Within ML-HSE06 + spin-orbit coupling, the junction between Ge0.78125Si0.21875 and Ga0.6875In0.3125P, (110) orientation, at the in-plane lattice constant of InP (remark: this method failed a lab check) is found to have a hole barrier from the first layer into the second of 0.71 eV.
Within ML-r2SCAN+rVV10, Ti3AlC2(0001)/Sc2S3(001) (remark: this method failed a lab check) is found to have a work of separation of 2.28 J/m².
Within ML-r2SCAN meta-GGA, BaSr14Sn7Se38 (P21212) (absolute temperature 300 K) is found to have an isotopically pure lattice thermal conductivity of 0.55 W/(m K).
YCu4Zn8 (I4/mmm) was studied in ML-r2SCAN meta-GGA, where its shear modulus equals 47.5 GPa.
Rubidium interstitial migration in RbC4O3SF9 (C2/c) (ion charge: 2, path: the easiest) was studied in ML-HSE06 on a learned potential's paths, where its migration barrier equals 0.58 eV.
Within ML-r2SCAN+rVV10, MgSe(100)/c-BN(110) (remark: this method failed a lab check) is found to have a work of separation of 0.37 J/m².
Within ML-r2SCAN meta-GGA, Si0.68Sn0.32O2 glass (remark: a learned potential made the glass) is found to have a static dielectric constant of 6.08.
Within ML-r2SCAN meta-GGA, Re2Ni6H2IrRu (Pm) is found to have a predicted band gap of 0.00 eV.
I-42m Cu2ZnSiTe4(001) on I-4m2 KGa3(112) was studied in ML-r2SCAN+rVV10 (remark: this method failed a lab check), where its work of separation equals 0.88 J/m².
Within ML-r2SCAN meta-GGA, Zr3Hf13 (Pm-3m) is found to have a predicted band gap of 0.00 eV.
Within ML-r2SCAN+rVV10, monolayer WSe2 on NiTe2 is found to have a unrelaxed work of separation of 0.30 J/m².
Within ML-r2SCAN+rVV10, (NH4)2ZnF4 (P21/c) is found to have a mean electron effective mass of 0.52 electron masses.
ZrOs2 in contact with H-terminated diamond(100) was studied in ML-r2SCAN with HSE06 band edges (remark: this method failed a lab check), where its electron barrier equals 3.75 eV.
YClF6 (P4/ncc) was studied in ML-r2SCAN meta-GGA, where its formation energy equals -2.55 eV per atom.
Within ML-DD-r2SCANH with spin-orbit coupling, NaLaS2 (R-3m) is found to have a predicted band gap of 4.00 eV.
Within ML-r2SCAN+U+rVV10, KMnCdBr6 (C2) is found to have a hole mass of 5.2 m_e.